Approximate values from a learned model (not calculations):

When the CuAl2/O-terminated diamond(001) interface is calculated with ML-r²SCAN, the interface energy is -4.5 J/m².
We ran ML-HSE on LiRbBeCl4 (P21/m, monoclinic) and found that its estimated band gap is 7.1 eV.
When v_{Se}^0 in AgZn2InSe4 (Cm, monoclinic) (μ_Se at the Se-rich limit) is calculated with ML-r²SCAN, the defect formation energy is 1.7 eV.
When CrNi3Pt12 (P4/mmm, tetragonal) is calculated with ML-r²SCAN, the estimated band gap is 0.0 eV.
When Ba4Ta2O9 (P-3c1, trigonal) is calculated with ML-DD-RSH-CAM with spin-orbit coupling, the estimated band gap is 6.8 eV.
When the Fe(110)–orthorhombic perovskite-structured LaInO3(100) interface is calculated with ML-r2SCAN+rVV10 with HSE06 band edges, the electron barrier is 1.0 eV.
We ran ML-r2SCAN+rVV10 on V and Se on each other's sites in Ba2VSe4 (Pnma) (charge: 0) and found that its energy to exchange two nearby atoms is 5.3 eV.
We ran ML-r2SCAN+rVV10 on Sr4Sc2B4Te2S11 (P63/m) (at 300 K) and found that its isotopically pure lattice thermal conductivity is 1.0 W/(m K).